Estimated by a model fitted to DFT

Within ML-estimated HSE06, one Sc atom in place of a host Al atom next to substitutional Lu on the Al site in rhombohedral LaAlO3 is found to have a reaction energy gain for Lu_Al(+1) + Sc_Al(+1) → Lu_Al–Sc_Al(+2) of 0.13 eV.
The 1NN complex of the Sr-on-Ca substitution with interstitial K in CaF2 (space group Fm-3m) was studied in surrogate HSE06, where its binding energy (positive if they attract) (Sr_Ca(+1) + K_i(+1) → Sr_Ca–K_i(+2)) equals -0.15 eV.
Substitutional Fe on the Si site with P substituting for Si as its nearest neighbour in α-quartz SiO2 (space group P3221) was studied in surrogate HSE06, where its charge-conserving binding energy for Fe_Si(-1) + P_Si(-1) → Fe_Si–P_Si(-2) equals -0.04 eV.
Within surrogate HSE06, Ca on Sn's site next to interstitial F in rutile SnO2 is found to have a binding energy (positive if they attract) (Ca_Sn(-1) + F_i(0) → Ca_Sn–F_i(-1)) of 1.2 eV.
Within ML-estimated r2SCAN, the Au interstitial, q = +1 in BeO (space group P63mc) (wurtzite) is found to have a long-range migration barrier of 0.77 eV.
Ag on the Si sublattice paired with the F_i defect at nearest-neighbour distance in diamond cubic Si (space group Fd-3m) was studied in ML-HSE06 (remark: shallow levels aren't counted), where its +1/0 level below the conduction band minimum equals 0.7 eV.
As occupying one Si site immediately neighbouring one Mg atom in place of a host Si atom in 4H-SiC was studied in ML-predicted HSE06, where its neutral binding energy equals 3 eV.
Within ML-HSE06, Ba substituting for Zr paired with a single Cl interstitial at nearest-neighbour distance in monoclinic ZrO2 (space group P21/c) (remark: shallow levels aren't counted) is found to have a transition level above valence band (+2/+1) of 0.45 eV.
The In_Zr-Sr_Zr pair in zircon, ZrSiO4 was studied in ML-HSE06, where its energy gain upon In_Zr(-1) + Sr_Zr(-2) → In_Zr–Sr_Zr(-3) equals -0.57 eV.
Within surrogate HSE06, a complex of C substituting for O and Sc replacing a Mg atom in rock-salt MgO is found to have a pair binding energy (C_O(-1) + Sc_Mg(+1) → C_O–Sc_Mg(0)) of 1.02 eV.
Within estimated HSE06, the Cu_Sn-Hf_Sn complex in litharge-type SnO (remark: shallow levels aren't counted) is found to have a 0/-1 charge-state transition energy above the VBM of 0.28 eV.
Within ML-predicted HSE06, the Ta_Si-Fe_i complex in β-Si3N4 is found to have a binding energy (positive if they attract) (Fermi level at mid-gap) of 0.51 eV.